ML-r²SCAN+rVV10 with HSE06 band edges gives Cl replacing Te in Ca14Mn4CdTe19 (space group P21) (in the growth that favours it most) (remark: further charges may be stable) a midgap formation energy of 0.86 eV.
ML-r²SCAN with HSE06 band edges predicts that Mg vacancy in NaLi5MgTe4 (space group R3m) (in the growth that favours it most) (remark: further charges may be stable) has a midgap formation energy of 0.47 eV.
an ML model of the study of a defect (r²SCAN+rVV10, against HSE06's band edges) gives Cl replacing O in MnMoS2O2 (space group P21) (remark: further charges may be stable) a defect formation energy at mid-gap under the most favorable growth conditions of 1.39 eV.
ML-r²SCAN with HSE06 band edges gives interstitial Ca in Ra6Sr2CaO9 (space group Immm) (in the growth that favours it most) (remark: further charges may be stable) a midgap formation energy of 0.72 eV.
ML-r²SCAN+rVV10 with HSE06 band edges predicts that a missing Bi atom in RbBaHgBi (space group F-43m) (in the growth that favours it most) (remark: further charges may be stable) has a midgap formation energy of 1.00 eV.
ML-r²SCAN with HSE06 band edges gives Mg on In's site in CdIn4As4S (space group R3m) (in the growth that favours it most) (remark: further charges may be stable) a midgap formation energy of 0.93 eV.
ML-r²SCAN with HSE06 band edges predicts that antisite Cu on the Mg sublattice in CuMg2InC4 (space group I-42m) (in the growth that favours it most) (remark: further charges may be stable) has a midgap formation energy of 1.18 eV.
ML-r²SCAN with HSE06 band edges gives Cr replacing Zn in ordered ZnSiAs0.5P1.5 (space group C2) (in the growth that favours it most) (remark: further charges may be stable) a midgap formation energy of 1.03 eV.
ML-r²SCAN with HSE06 band edges predicts that Ge replacing In in corundum-type indium sulfide (in the growth that favours it most) (remark: further charges may be stable) has a midgap formation energy of -0.13 eV.
ML-r²SCAN with HSE06 band edges predicts that Sb vacancy in Ca2MgSb2 (space group P21/c) (in the growth that favours it most) (remark: further charges may be stable) has a midgap formation energy of 1.49 eV.
ML-r²SCAN with HSE06 band edges gives K replacing Ba in Ba3Y2O6 (space group I4/mmm) (in the growth that favours it most) (remark: further charges may be stable) a midgap formation energy of -0.40 eV.
ML-r²SCAN with HSE06 band edges predicts that Fe on Y's site in Y4Al2O9 (space group P21/c) (in the growth that favours it most) (remark: further charges may be stable) has a midgap formation energy of 1.46 eV.
an ML model of the study of a defect (r²SCAN, against HSE06's band edges) gives interstitial H in ordered Ga0.125Al0.875Sb (space group P3m1) (remark: further charges may be stable) a defect formation energy at mid-gap under the most favorable growth conditions of 1.65 eV.
ML-r²SCAN with HSE06 band edges predicts that Al vacancy in MgAlIO6 (space group P42nm) (in the growth that favours it most) (remark: further charges may be stable) has a midgap formation energy of 5.95 eV.
ML-r²SCAN with HSE06 band edges gives Ti replacing Al in Ba3AlF9 (space group Pnma) (in the growth that favours it most) (remark: further charges may be stable) a midgap formation energy of -0.02 eV.
ML-r²SCAN with HSE06 band edges predicts that Mn replacing La in La9Y2ScO18 (space group R-3) (in the growth that favours it most) (remark: further charges may be stable) has a midgap formation energy of 1.66 eV.